Estimates, from a fitted model

ML-estimated thermal expansion coefficient [×10⁻⁶ K⁻¹]
Ba$_{0.92}$Zn$_{0.08}$Ga$_{2}$GeSe$_{6}$ | 10.9
Ba2Li2Se3O12 | 19.3
Ta$_{2}$AgC | 7.0
Ti3BCN | 7.5
BaSnCSe | 13.1
Ce$_{2}$Mn$_{0.7}$Ni$_{6.3}$ | 11.9
Li0.1Co0.9O | 13.6
Sr3Fe2Si3O12 | 7.2